Machine-learning estimates, not calculations

According to ML-predicted r²SCAN+rVV10, a rhombohedral CdCl2(0001)/rock-salt NaI(100) stack has an ideal work of separation (W_sep) of 0.2 J m-2.
At the ML-predicted r²SCAN+rVV10 level, a hexagonal NdGa2(10-11)/orthorhombic V3B4(112) stack shows an ideal work of separation (W_sep) of 2.8 J m-2.
At the ML-predicted r²SCAN+rVV10 level, a trigonal Ti2O(0001)/tetragonal Ta2Ni(211) stack shows an ideal work of separation (W_sep) of 4.9 J m-2.
According to ML-predicted r²SCAN+rVV10, an orthorhombic YSi(111)/orthorhombic Mo2C(101) stack has an ideal work of separation (W_sep) of 3.3 J m-2.
At the ML-predicted r²SCAN+rVV10 level, a wurtz-stannite Cu2ZnSiS4(010)/rhombohedral KYS2(10-14) stack shows an ideal work of separation (W_sep) of 0.4 J m-2.
According to ML-predicted r²SCAN+rVV10, a B2 HoRh(111)/bcc Li(111) stack has an ideal work of separation (W_sep) of 2.2 J m-2.
At the ML-predicted r²SCAN+rVV10 level, a cubic Rb2PtCl6(110)/orthorhombic ScAlN2(110) [wurtzite (10-10)] stack shows an ideal work of separation (W_sep) of 0.6 J m-2.
According to ML-predicted r²SCAN+rVV10, a hexagonal Mg(0001)/β-Lu2Si2O7(110) stack (remark: this method failed a lab check: work of separation) has an ideal work of separation (W_sep) of 0.7 J m-2.
According to ML-predicted r²SCAN+rVV10, a trigonal Cs2PtC2(10-10)/cubic CdS(110) stack has an ideal work of separation (W_sep) of 0.4 J m-2.
According to ML-predicted r²SCAN+rVV10, Fm-3m Fe3Si(111) on P4/mmm TiAl(110) has an ideal work of separation (W_sep) of 3.5 J m-2.
At the ML-predicted r²SCAN+rVV10 level, a cubic V3Ge(100)/delafossite PtCoO2(11-20) stack shows an ideal work of separation (W_sep) of 4.5 J m-2.
According to ML-predicted r²SCAN+rVV10, a pyrite-type PdAs2(100)/β-PbF2(110) stack (remark: this method failed a lab check: work of separation) has an ideal work of separation (W_sep) of 0.4 J m-2.
At the ML-predicted r²SCAN+rVV10 level, Re(0001) in contact with HfC(001) (rock salt structure) (remark: this method has passed no lab check, and failed one on pairs that react) shows a separation work of 3.5 J m-2.
At the ML-predicted r²SCAN+rVV10 level, a CrB-type TaB(111)/cubic ZnS(110) stack (remark: this method failed a lab check: work of separation) shows an ideal work of separation (W_sep) of 1.7 J m-2.
At the ML-predicted r²SCAN+rVV10 level, an orthorhombic PbBr2(001)/hexagonal MoTe2(0001) stack shows an ideal work of separation (W_sep) of 0.2 J m-2.
At the ML-predicted r²SCAN+rVV10 level, a 6H SiC(0001)A/hexagonal Ba4Ta2O9(0001) stack shows an ideal work of separation (W_sep) of 0.9 J m-2.
According to ML-predicted r²SCAN+rVV10, Pm-3m FeNi3(110) on P42/mnm MgH2(100) (remark: this method failed a lab check: work of separation) has an ideal work of separation (W_sep) of 2.5 J m-2.
At the ML-predicted r²SCAN+rVV10 level, Pm-3m NbO(110) on P21/m Nb2Se3(10-1) shows an ideal work of separation (W_sep) of 1 J m-2.
At the ML-predicted r²SCAN+rVV10 level, a tetragonal ZrAl3(001)/hexagonal Zr5Si3(10-10) stack shows an ideal work of separation (W_sep) of 3.4 J m-2.
At the ML-predicted r²SCAN+rVV10 level, a cubic CoAl(110)/trigonal SrMg2N2(10-11) stack (remark: this method failed a lab check: work of separation) shows an ideal work of separation (W_sep) of 1.1 J m-2.
According to ML-predicted r²SCAN+rVV10, I-42m Cu2CdGeTe4(110) on I-42d CdSnP2(110) has an ideal work of separation (W_sep) of 0.9 J m-2.
At the ML-predicted r²SCAN+rVV10 level, a rock-salt InTe(110)/fcc Al(100) stack shows an ideal work of separation (W_sep) of 0.9 J m-2.
At the ML-predicted r²SCAN+rVV10 level, Pt(111) on BaO-ended BaZrO3(001) (cubic perovskite structure) (remark: this method failed a lab check: a work of adhesion's change between two substrates) shows a separation work of 1 J m-2.
According to ML-predicted r²SCAN+rVV10, a bcc W(110)/orthorhombic CaTiO3(100) stack (remark: this method failed a lab check: work of separation) has an ideal work of separation (W_sep) of 2.2 J m-2.